ML-r2SCAN with HSE06 band edges predicts that Tb on Li's site in Li2TaNbO6 (space group R3) (in the growth that favours it most) (remark: further charges may be stable) has a midgap formation energy of -1.70 eV.
ML-r²SCAN predicts that Dy₂InIr₂ (space group P4/mbm) has a formation energy from the elements of -0.83 eV atom⁻¹.
ML-r2SCAN+rVV10 with HSE06 band edges predicts that Tl(0001) on YAlO3(100) (orthorhombic perovskite structure) has an n-type SBH of 2.99 eV.
ML-r²SCAN predicts that Au₂C₂V₂W (space group P6₃/mmc) has a bulk resistivity at room temperature of 23.8 μΩ cm.
ML-r2SCAN+rVV10 predicts that amorphous (HfO₂)₀.₆₇₄(CaO)₀.₂₇₄(La₂O₃)₀.₀₅₃ (remark: a learned potential made the glass) has a per-atom formation energy of -3.66 eV atom⁻¹.
ML-r2SCAN with HSE06 band edges gives H in an interstitial position in Al₂Ru₃Si₃ (space group P-1) (remark: further charges may be stable) a (+/0) level relative to the valence band maximum of 0.49 eV.
ML-RPBE gives a MoO₄Zr(010) slab (space group Cmmm) a ΔE_H (RPBE) of 0.14 eV.
ML-r²SCAN predicts that the (201) surface of CdGa4O7 (space group C2/c) has an E_surf of 1.16 J/m^2.
ML-r²SCAN gives CoAs2 (space group Pbca) a compression modulus of 143 GPa.
ML-r2SCAN+rVV10 gives single-layer GaTe in contact with As(0001) an ideal work of separation (unrelaxed) of 0.21 J/m^2.
ML-r2SCAN+rVV10 gives CdH₄O₆Te (space group Pna2₁) a formation energy from the elements of -1.16 eV atom⁻¹.
ML-r²SCAN gives Zr in Ag at 600 K a free energy of solute segregation to grain boundaries of -0.14 eV.
ML-RPBE predicts that a strontium sulphide(100) slab (space group Fm-3m) has a ΔE_CO* (RPBE) of -0.14 eV.
ML-r2SCAN+U gives Cu₂O₁₃Sn₂V₂W (space group Pmma) an estimated band-gap energy of 0.55 eV.
ML-r2SCAN+rVV10 gives the (100) surface of LiZnPSe4 (space group I-4) an ionization potential of 5.99 eV.
ML-r2SCAN and r2SCAN+rVV10 predicts that C₅H₅F₅O₂Zn (space group P-1) has an ε∞ of 2.32.
ML-r²SCAN gives Ba6InAg (space group Cm) a formation energy from the elements of -0.20 eV atom⁻¹.
ML-r²SCAN predicts that Ga₂₅Ni₅Pd₄Y₃ (space group Cmcm) has a G of 56 GPa.
ML-r²SCAN gives a neutral N monovacancy in GaLaNY₂ (space group P4/mmm) (N-rich) a formation energy of 4.33 eV.
ML-HSE06+SOC predicts that the In₀.₅₆₂₅Ga₀.₄₃₇₅As₀.₅Sb₀.₅/Al₀.₆₂₅Ga₀.₃₇₅Sb interface grown on Al₀.₇₅Ga₀.₂₅Sb(001) (remark: this method failed a lab check) has a valence band offset Ev(first layer) − Ev(second layer) of 0.05 eV.
ML-HSE06+SOC predicts that the Hg₀.₆₂₅Cd₀.₃₇₅Te/Hg₀.₁₂₅Cd₀.₈₇₅Te interface grown on CdTe(001) (remark: this method failed a lab check) has a valence band offset Ev(first layer) − Ev(second layer) of 0.24 eV.
ML-r²SCAN gives Ba₃GeS₄ (space group Pmm2) an ε∞ of 5.65.
ML-r2SCAN+rVV10 with HSE06 band edges gives a substitutional N impurity at the Se site in AgInSe₃Zn (space group Cm) (remark: further charges may be stable) a (0/-) level relative to the valence band maximum of 0.03 eV.
ML-r²SCAN gives Cu₄Mg₃Sc₂ (space group P-3m1) a G of 33.4 GPa.